1. Sc3NiGa3Si2 in P-62m: ML-DFT-r2SCAN formation enthalpy -0.7 eV atom⁻¹
2. LuIn2Bi3Ir2O14 in P-31m: ML-DFT-r2SCAN formation enthalpy -1.5 eV atom⁻¹
3. Y6Si2In in Immm: ML-DFT-r2SCAN formation enthalpy -0.6 eV atom⁻¹
4. AcGaN2 in P-6c2: ML-DFT-r2SCAN formation enthalpy -0.9 eV atom⁻¹